Machine-learning estimates, not calculations

When tetragonal AgAuF4(110) on cubic InSb(110) is calculated with surrogate r2SCAN+rVV10, the work of separation is 0.9 J/m².

When hexagonal Zr(10-11) on cubic LaPd3(100) is calculated with surrogate r2SCAN+rVV10, the work of separation is 4.4 J/m².

We ran surrogate r2SCAN+rVV10 on Fm-3m Co2FeAl(111) on P63/mmc MnSb(10-11) and found that its work of separation is 3.6 J/m².

We ran surrogate r2SCAN+rVV10 on C15 YPt2(100) on hexagonal Mg(0001) and found that its work of separation is 2.5 J/m².

When V(110)/wurtzite-type ZnO(11−20) is calculated with surrogate r2SCAN+rVV10 (remark: this method failed a lab check: a work of adhesion's change between two substrates), the work of separation is 3.2 J/m².

We ran surrogate r2SCAN+rVV10 on cubic ZrB12(110) on HfO2(010) [Pbca] (remark: this method failed a lab check: work of separation) and found that its work of separation is 2.7 J/m².

When Ca(111)/rock salt-type HfN(110) is calculated with surrogate r2SCAN+rVV10 (remark: this method has passed no lab check, and failed one on pairs that react), the work of separation is 2.7 J/m².

We ran surrogate r2SCAN+rVV10 on Pm-3m ScPt3(110) on Pa-3 CuS2(110) and found that its work of separation is 2.5 J/m².

We ran surrogate r2SCAN+rVV10 on CoAl(110)/monazite-type LaPO4(010) (remark: this method failed a lab check: a work of adhesion's change between two substrates) and found that its work of separation is 0.6 J/m².

When cubic BeS(100) on orthorhombic Ba2ZnAs2(010) is calculated with surrogate r2SCAN+rVV10, the work of separation is 1.5 J/m².

We ran surrogate r2SCAN+rVV10 on cubic LaS(100) on cubic Si(110) (remark: this method failed a lab check: work of separation) and found that its work of separation is 1.8 J/m².

When tetragonal InBi(001) on tetragonal Fe2B(001) is calculated with surrogate r2SCAN+rVV10, the work of separation is 1.4 J/m².

When P4/mmm TaRu(101) on F-43m BP(100) is calculated with surrogate r2SCAN+rVV10 (remark: this method failed a lab check: work of separation), the work of separation is 4.2 J/m².

We ran surrogate r2SCAN+rVV10 on Fd-3m HfMo2(111) on Pm-3m YMg(111) and found that its work of separation is 4 J/m².

When tetragonal MgF2(101) on rhombohedral KLaTe2(0001) is calculated with surrogate r2SCAN+rVV10, the work of separation is 0.2 J/m².

We ran surrogate r2SCAN+rVV10 on Fm-3m Cs2SnCl6(111) on P42/mnm GeO2(100) and found that its work of separation is 0.2 J/m².